Estimated by a model fitted to DFT

When barium substituting for aluminum paired with chlorine replacing an arsenic atom in B3 AlAs is calculated with ML-estimated HSE06 (remark: shallow levels aren't counted), the +1/0 level relative to the VBM is 1.72 eV.
When N at a P site paired with Sb in place of one In atom in zinc-blende InP is calculated with ML-HSE06 (remark: shallow levels aren't counted), the +2/+1 level, VBM-referenced is 0.53 eV.
When the Pd_Ge-O_i complex in zinc-blende SiGe [F-43m] (an ordered alloy) is calculated with ML-HSE06 (remark: shallow levels aren't counted), the ε(-1/-2) − E_V is 1.07 eV.
When the F_O-Co_i pair in β-Ga2O3 is calculated with estimated HSE06 (remark: shallow levels aren't counted), the +3/+2 level, VBM-referenced is 2.07 eV.
When a complex of Be at a Hf site and N at an O site in m-HfO2 is calculated with ML-predicted HSE06 (remark: shallow levels aren't counted), the thermodynamic charge transition level (+1/0) from the valence band is 2.57 eV.
We ran ML-HSE06 on an Al atom occupying a Si site next to Te substituting for O in α-quartz SiO2 [P3221] (remark: shallow levels aren't counted) and found that its thermodynamic charge transition level (+1/0) from the valence band is 2.52 eV.
We ran ML-estimated HSE06 on substitutional As on the O site and substitutional Fe on the Ti site side by side in tetragonal SrTiO3 [I4/mcm] (remark: shallow levels aren't counted) and found that its +7/+5 thermodynamic level (from VBM) is 0.76 eV.
When a single Mn interstitial as a nearest neighbour of the Te-on-Ge substitution in diamond-cubic Ge [Fd-3m] is calculated with ML-estimated HSE06 (remark: shallow levels aren't counted), the (+3/+2) level measured from the valence band maximum is 0.1 eV.
When a nearest-neighbor pair of a Zn_Al substitution and In replacing an Al atom in α-Al2O3 is calculated with ML-HSE06 (remark: shallow levels aren't counted), the thermodynamic charge transition level (0/-1) from the valence band is 1.07 eV.
We ran ML-HSE06 on interstitial Li beside substitutional Mg on the Si sublattice in 4H-SiC (remark: shallow levels aren't counted) and found that its thermodynamic 0/-1 level above the valence band is 0.68 eV.
We ran ML-predicted HSE06 on calcium in place of one gallium atom paired with substitutional scandium on the gallium sublattice in InGaZnO4 [P2/m] (an ordered alloy) (remark: shallow levels aren't counted) and found that its thermodynamic 0/-1 level above the valence band is 0.55 eV.
When a complex of substitutional Ti on the La sublattice and an Y atom occupying a La site in hexagonal La2O3 [P-3m1] is calculated with ML-estimated HSE06 (remark: shallow levels aren't counted), the (+1/0) level measured from the valence band maximum is 3.91 eV.